Estimates for ideal, clean interfaces

According to ML-estimated r2SCAN+rVV10, Fm-3m LaS(100) on Fm-3m ScS(100) has a work of separation (WoS) of 0.63 J m-2. At the ML-estimated r2SCAN+rVV10 level, Fm-3m PbTe(100) on F-43m BP(100) shows a work of separation (WoS) of 1.55 J m-2.